Estimates from a network trained on simulations for materials that may not exist (not first-principles results):

compound; space group; theory; RMS Fermi velocity [×10⁵ m/s]
Y5Sc4; I4/mmm; ML-r2SCAN; 2.08
Mn5InAl2; I4/mcm; ML-r2SCAN; 2.60
TiCo₄Sn₅ intermetallic; P4/mmm, no. 123; ML-r2SCAN; 3.17
CuGe3; P63/mmc; ML-r²SCAN+rVV10; 11.4
MnCo5Zn6; Immm; ML-r2SCAN; 3.63
ScGaAl intermetallic; I4₁/amd, no. 141; ML-r2SCAN; 5.07
Ca₄Fe₃InO₁₂ (calcium iron indium oxide); Im3̄m, no. 229; ML-r²SCAN+U; 5.22
HgRhSe₄ (mercury rhodium selenide); P2/m, no. 10; ML-r²SCAN+rVV10; 4.37
Eu8Rh5Au; I-4; ML-r2SCAN; 1.61
Sr3PdSn3Ga2; P-62m; ML-r2SCAN; 5.70
Ca₁₁Mn₄O₂₄ (calcium manganese oxide); I4₁, no. 80; ML-r2SCAN; 0.675
Y₃Ni₄Zn₄ intermetallic; Immm, no. 71; ML-r2SCAN; 4.33
SrAg₄Al₈Si (strontium silver aluminum silicide); P4mm, no. 99; ML-r2SCAN; 7.64
ScMgTi₂N (scandium magnesium titanium nitride); P4/mmm, no. 123; ML-r2SCAN; 2.75
Sc₆P₃Se₂S; P6₃mc, no. 186; ML-r2SCAN; 4.59
Ba₂AuGa₃ intermetallic; Fmmm, no. 69; ML-r2SCAN; 4.18
YbZr3AlSi2Ni2; Pmm2; ML-r2SCAN; 1.85
SrRu₂Sn₂B (strontium ruthenium tin boride); P4/mmm, no. 123; ML-r2SCAN; 5.06
PdIr₂Ga₈ intermetallic; C2/m, no. 12; ML-r2SCAN; 6.38
La₄Mg₅ intermetallic; P6₃/mcm, no. 193; ML-r2SCAN; 2.40
Pd₃Bi₂P (palladium bismuth phosphide); Cmc2₁, no. 36; ML-r2SCAN; 5.03
Y₅Sb (yttrium antimonide); Cmmm, no. 65; ML-r2SCAN; 2.71
CaLa₂Al₉ intermetallic; R3̄m, no. 166; ML-r2SCAN; 4.46
MgCuAu₂ intermetallic; P4/mmm, no. 123; ML-r2SCAN; 12.6
Si₃Mn; Pmmn, no. 59; ML-r2SCAN; 3.60
Hf₃NiAl₃Sn₂ intermetallic; P6̄2m, no. 189; ML-r2SCAN; 3.61
CrOsPt₂ intermetallic; P4/mmm, no. 123; ML-r2SCAN; 4.48
Sr₂Sn₄InIr₃ intermetallic; P4̄m2, no. 115; ML-r2SCAN; 5.18
Sr₆Si₃Ge₃Pt₁₀; P2₁, no. 4; ML-r2SCAN; 3.65
Ba2AsTePt5; Cmc21; ML-r²SCAN+rVV10; 4.10
BaIrSb₂ (barium iridium antimonide); Cmcm, no. 63; ML-r²SCAN+rVV10; 5.74
V₂CdGa intermetallic; Immm, no. 71; ML-r2SCAN; 4.25